Estimates for ideal, clean interfaces

We ran ML-predicted r2SCAN+rVV10 on Pnma Ni2Si(101) on Im-3m Na(110) and found that its work of separation is 1.66 J/m².

We ran ML-predicted r2SCAN+rVV10 on R-3m RbDyO2(10-14) on C2/c LiTa3O8(110) and found that its work of separation is 0.79 J/m².